Surrogate-model predictions

At the ML-estimated HSE06 level, a complex of an Ag_Si substitution and beryllium on the hafnium site in hafnon, HfSiO4 (remark: shallow levels aren't counted) shows a 0/-1 charge-state transition energy above the VBM of 1.29 eV. At the ML-predicted HSE06 level, the first-neighbour pair formed by a single Te atom replacing O and a single Hf atom replacing In in crystalline InGaZnO4, with Ga and Zn ordered in rows (remark: shallow levels aren't counted) shows a transition level above valence band (+5/+3) of 0.15 eV. According to ML-predicted HSE06, one Li atom in an interstitial position directly beside the N_O substitutional defect in orthorhombic Si2N2O (remark: shallow levels aren't counted) has a (0/-2) level measured from the valence band maximum of 5.93 eV. At the estimated HSE06 level, a Cr_i interstitial beside S replacing a N atom in β-Si3N4 (remark: shallow levels aren't counted) shows a (+2/+1) level measured from the valence band maximum of 2.39 eV. According to estimated HSE06, the F_O-Cr_i complex in m-HfO2 (remark: shallow levels aren't counted) has a +2/+1 ionization level above the VBM of 3.45 eV. According to ML-predicted HSE06, the C_Zr-P_Si complex in zircon-type ZrSiO4 (remark: shallow levels aren't counted) has a E(-1/-2) − E_VBM of 5.38 eV. At the surrogate HSE06 level, N on O's site next to Y on Hf's site in HfZrO4 in Pc (an ordered alloy) (remark: shallow levels aren't counted) shows a +3/+2 level, VBM-referenced of 1.31 eV. According to ML-HSE06, the first-neighbour pair formed by Si substituting for Be and a single Ni interstitial in wurtzite BeO (remark: shallow levels aren't counted) has a E(+2/0) − E_VBM of 5.87 eV. According to ML-estimated HSE06, the first-neighbour pair formed by an interstitial Co atom and S occupying one C site in 3C-SiC (remark: shallow levels aren't counted) has a E(+2/+1) − E_VBM of 1.93 eV. According to ML-predicted HSE06, hydrogen in an interstitial position neighboring vanadium in an interstitial position in corundum (alumina) (remark: shallow levels aren't counted) has a (−/2−) defect level above the top of the valence band of 7.95 eV. According to ML-HSE06, Mo on the B sublattice and one Mg atom in place of a host B atom on neighbouring sites in h-BN (remark: shallow levels aren't counted) has a -1/-2 charge-state transition energy above the VBM of 5.44 eV. At the surrogate HSE06 level, Ti replacing a La atom paired with an extra, interstitial F atom in hexagonal La2O3 (remark: shallow levels aren't counted) shows a +1/0 level relative to the VBM of 0.83 eV.